Formula & Symmetry & Case & Method & Remark & Result \\
\hline
C₈H₁₄CoO₁₂(011) & P1̄, No. 2 & from the bulk band edges & ML-r2SCAN+U & - & E_vac − E_VBM 5.93 eV \\
Zr₃Sr₂₄SiO₃₂ & Pm3̄m, No. 221 & - & ML-r2SCANh & - & ΔEf -3.08 eV atom⁻¹ \\
WRh₃Cr₄ZnMg₃(112̄0) & R3m, No. 160 & - & ML-r2SCAN & - & work function 4.17 eV \\
Ba2Zn4InSn3 & P-4m2 & - & ML-r2SCAN & - & bare plasma frequency ωpl 3.94 eV \\
elemental barium & P6₃/mmc, No. 194 & Ba vacancy hopping, path: the easiest & ML-r2SCAN on a learned potential's paths & - & diffusion barrier 0.34 eV \\
Sc-Rh-Ga compound ScRh₃Ga₂ & P3̄m1, No. 164 & - & ML-r2SCAN & - & predicted energy band gap 0.00 eV \\
CuY₃GeSe₇ & P6₃, No. 173 & Sn on the Y site & ML-DD-RSH-CAM & further charges may be stable & (0/+) level relative to the valence band maximum 0.42 eV \\
GaAl3Te6 & P21 & Ge on Al's site & ML-DD-RSH-CAM & further charges may be stable & (-/0) level relative to the valence band maximum 1.22 eV \\
amorphous As68Sr27Al5 oxide & - & - & an ML model of a learned potential & - & density 3.90 g/cm³ \\
P4/nmm NaMgAs(101) deposited on Pm3̄m BaSnO₃(100) & - & - & ML-r2SCAN+rVV10 with HSE06 band edges & - & valence band offset Ev(NaMgAs) − Ev(BaSnO₃) 2.62 eV \\
Bi₂Se₃O₁₀ & C2/c, No. 15 & F on the O site & ML-HSE06 & further charges may be stable & (0/+) level relative to the valence band maximum 2.49 eV \\
SiAg₂HgTe₅ & I4̄2m, No. 121 & neutral Ag-site vacancy, in the silver-rich limit & ML-r2SCAN+rVV10 & - & E_f 0.49 eV \\